Surrogate-model predictions

{"compound": "I-42m Cu2ZnSiTe4(001) on I-42d MgSiAs2(001)", "method": "ML-estimated r²SCAN+rVV10", "interfacial work of separation [J m⁻²]": 0.8}
{"compound": "Pd3S (001)/Bi2Te2S (0001) junction", "method": "ML-estimated r²SCAN+rVV10", "remark": "this method failed a lab check: work of separation", "interfacial work of separation [J m⁻²]": 1.3}
{"compound": "scandium monosilicide (010)/niobium triselenide (10-1) junction", "method": "ML-estimated r²SCAN+rVV10", "interfacial work of separation [J m⁻²]": 1.3}
{"compound": "ferroelectric orthorhombic hafnium oxide (100)/Sr4As2O (001) junction", "method": "ML-estimated r²SCAN+rVV10", "interfacial work of separation [J m⁻²]": 1.4}
{"compound": "yttrium hexaboride (110)/thorium monophosphide (100) junction", "method": "ML-estimated r²SCAN+rVV10", "interfacial work of separation [J m⁻²]": 2.1}
{"compound": "LaCu2 (10-10)/molybdenum (111) junction", "method": "ML-estimated r²SCAN+rVV10", "interfacial work of separation [J m⁻²]": 3.8}
{"compound": "zinc chloride (010)/copper aluminum disulfide (110) junction", "method": "ML-estimated r²SCAN+rVV10", "interfacial work of separation [J m⁻²]": 0.7}
{"compound": "P4/mmm PdHg(101) on Cmcm CaTi2O4(010)", "method": "ML-estimated r²SCAN+rVV10", "interfacial work of separation [J m⁻²]": 2}
{"compound": "cesium lead fluoride (100)/scandium oxide (100) junction", "method": "ML-estimated r²SCAN+rVV10", "interfacial work of separation [J m⁻²]": 1.7}
{"compound": "Pm-3m ScPt3(111) on Fm-3m Pt(100)", "method": "ML-estimated r²SCAN+rVV10", "interfacial work of separation [J m⁻²]": 4.2}
{"compound": "TaRu (110)/thorium monotelluride (111) junction", "method": "ML-estimated r²SCAN+rVV10", "interfacial work of separation [J m⁻²]": 2.9}
{"compound": "Sr2GeSe4 (010)/copper gallium sulfide (110) junction", "method": "ML-estimated r²SCAN+rVV10", "interfacial work of separation [J m⁻²]": 0.7}
{"compound": "calcium chromate (100)/yttrium disilicate (110) junction", "method": "ML-estimated r²SCAN+rVV10", "interfacial work of separation [J m⁻²]": 0.8}
{"compound": "P213 RhSi(111) on Fm-3m RbBr(100)", "method": "ML-estimated r²SCAN+rVV10", "remark": "this method failed a lab check: work of separation", "interfacial work of separation [J m⁻²]": 0.6}
{"compound": "NbPd3 (001)/Ta2Se (001) junction", "method": "ML-estimated r²SCAN+rVV10", "interfacial work of separation [J m⁻²]": 1.4}
{"compound": "Ti3O (10-11)/Ti2AlN (0001) junction", "method": "ML-estimated r²SCAN+rVV10", "interfacial work of separation [J m⁻²]": 3.8}
{"compound": "indium (001)/iron (110) junction", "method": "ML-estimated r²SCAN+rVV10", "interfacial work of separation [J m⁻²]": 2.5}
{"compound": "tantalum disulfide (0001)/nickel monosilicide (111) junction", "method": "ML-estimated r²SCAN+rVV10", "interfacial work of separation [J m⁻²]": 1.7}
{"compound": "ThRh3 (110)/manganese antimonide (10-10) junction", "method": "ML-estimated r²SCAN+rVV10", "interfacial work of separation [J m⁻²]": 3.5}
{"compound": "P-3m1 Co2AlSi2(0001) on Pmmn Cu3Al(100)", "method": "ML-estimated r²SCAN+rVV10", "interfacial work of separation [J m⁻²]": 2.8}
{"compound": "Cmc21 WP2(111) on Fm-3m Cu(111)", "method": "ML-estimated r²SCAN+rVV10", "interfacial work of separation [J m⁻²]": 2.6}
{"compound": "Pm-3m ScAl3(110) on P21/c LaTaO4(100)", "method": "ML-estimated r²SCAN+rVV10", "remark": "this method failed a lab check: work of separation", "interfacial work of separation [J m⁻²]": 1.6}
{"compound": "lanthanum niobate (110)/magnesium oxide (100) junction", "method": "ML-estimated r²SCAN+rVV10", "interfacial work of separation [J m⁻²]": 0.7}
{"compound": "Immm V3B4(001) on I-4 ZnIn2Se4(100)", "method": "ML-estimated r²SCAN+rVV10", "remark": "this method failed a lab check: work of separation", "interfacial work of separation [J m⁻²]": 2.1}
{"compound": "molybdenum (110)/tantalum carbide (100) junction", "method": "ML-estimated r²SCAN+rVV10", "interfacial work of separation [J m⁻²]": 3.8}
{"compound": "copper (001) coating on PtCoO2 (11−20) (delafossite type)", "method": "ML-estimated r²SCAN+rVV10", "remark": "this method has passed no lab check, and failed one on pairs that react", "interfacial work of separation [J m⁻²]": 2.3}
{"compound": "Pm-3m Fe4N(111) on F-43m InSb(110)", "method": "ML-estimated r²SCAN+rVV10", "remark": "this method failed a lab check: work of separation", "interfacial work of separation [J m⁻²]": 2.2}
{"compound": "CaZn2P2 (10-11)/OsAl2 (110) junction", "method": "ML-estimated r²SCAN+rVV10", "interfacial work of separation [J m⁻²]": 1.5}
{"compound": "SiC2N4 (110)/indium antimonide (110) junction", "method": "ML-estimated r²SCAN+rVV10", "interfacial work of separation [J m⁻²]": 0.4}
{"compound": "Pd5B2 (100)/strontium orthovanadate (01-12) junction", "method": "ML-estimated r²SCAN+rVV10", "remark": "this method failed a lab check: work of separation", "interfacial work of separation [J m⁻²]": 0.9}
{"compound": "CoPt (100)/yttrium tantalate (010) junction", "method": "ML-estimated r²SCAN+rVV10", "remark": "this method failed a lab check: work of separation", "interfacial work of separation [J m⁻²]": 1.1}
{"compound": "BaZrN2 (001)/Li2CeP2 (0001) junction", "method": "ML-estimated r²SCAN+rVV10", "interfacial work of separation [J m⁻²]": 0.9}